TiH2CP2O6 (#12), 300 K
functional: ML-r²SCAN+U
lattice thermal conductivity without isotope scattering: 5 W m-1 K-1

AlCuGeSb4 (#82), 300 K
functional: ML-r²SCAN+rVV10
lattice thermal conductivity without isotope scattering: 10 W m-1 K-1

Ta2Sc6Se7O7 (#63)
functional: ML-DFT (r2SCAN)
average LTC at room temperature excluding isotope scattering, from r2SCAN Boltzmann transport calculations: 4 W m-1 K-1

Sc2BaTe4 (#62), 300 K
functional: ML-DFT (r2SCAN)
lattice thermal conductivity without isotope scattering: 1.9 W m-1 K-1

Mn7Ba9O20 (#15), 300 K
functional: ML-DFT (r2SCAN)
lattice thermal conductivity without isotope scattering: 2.7 W m-1 K-1

CuCdZr3O8 (#12), 300 K
functional: ML-DFT (r2SCAN)
lattice thermal conductivity without isotope scattering: 4 W m-1 K-1

Y2Sc4C3S3 (C2/c)
functional: ML-r²SCAN+rVV10
average LTC at room temperature excluding isotope scattering, from r2SCAN Boltzmann transport calculations: 10 W m-1 K-1

CaS3 (#18), 300 K
functional: ML-r²SCAN+rVV10
lattice thermal conductivity without isotope scattering: 1.3 W m-1 K-1

GaSrSbS (#186), 300 K
functional: ML-DFT (r2SCAN)
lattice thermal conductivity without isotope scattering: 5 W m-1 K-1

Cu2FeAsO6 (P1), at 300 K
functional: ML-r²SCAN+U
lattice thermal conductivity without isotope scattering: 7 W m-1 K-1

In2SiSe (#122), temperature: 300
functional: ML-DFT (r2SCAN)
average LTC at room temperature excluding isotope scattering, from r2SCAN Boltzmann transport calculations: 7 W m-1 K-1

Ag2BiHoS4 (Pmn21), at 300 K
functional: ML-DFT (r2SCAN)
lattice thermal conductivity without isotope scattering: 0.6 W m-1 K-1

Pb3Sr2S8 (#12)
functional: ML-DFT (r2SCAN)
average LTC at room temperature excluding isotope scattering, from r2SCAN Boltzmann transport calculations: 1.9 W m-1 K-1

Y2HfSc2Mn2S10 (Cmcm), temperature: 300
functional: ML-r²SCAN+rVV10
average LTC at room temperature excluding isotope scattering, from r2SCAN Boltzmann transport calculations: 2.5 W m-1 K-1

AlCoZnO4 (#91), 300 K
functional: ML-r²SCAN+U
lattice thermal conductivity without isotope scattering: 35 W m-1 K-1

Bi3Nb3K3P9O38 (#2), temperature: 300
functional: ML-DFT (r2SCAN)
average LTC at room temperature excluding isotope scattering, from r2SCAN Boltzmann transport calculations: 0.8 W m-1 K-1

MoLa6O12 (#148), 300 K
functional: ML-DFT (r2SCAN)
lattice thermal conductivity without isotope scattering: 3.0 W m-1 K-1

Al2Te2S (#36), 300 K
functional: ML-r²SCAN+rVV10
lattice thermal conductivity without isotope scattering: 6 W m-1 K-1

CaNi3P4S14 (#14), 300 K
functional: ML-r²SCAN+U
lattice thermal conductivity without isotope scattering: 1.1 W m-1 K-1

LuO(OH) (Pmn21)
functional: ML-DFT (r2SCAN)
average LTC at room temperature excluding isotope scattering, from r2SCAN Boltzmann transport calculations: 12 W m-1 K-1

TmNb3Fe4Bi4 (Cm), at 300 K
functional: ML-DFT (r2SCAN)
lattice thermal conductivity without isotope scattering: 7 W m-1 K-1

Gd2GeO5 (#14), 300 K
functional: ML-DFT (r2SCAN)
lattice thermal conductivity without isotope scattering: 2.1 W m-1 K-1

Ga2Tl2Te3S (#5)
functional: ML-r²SCAN+rVV10
average LTC at room temperature excluding isotope scattering, from r2SCAN Boltzmann transport calculations: 0.4 W m-1 K-1

H2Li3GaO4 (#72)
functional: ML-DFT (r2SCAN)
average LTC at room temperature excluding isotope scattering, from r2SCAN Boltzmann transport calculations: 7 W m-1 K-1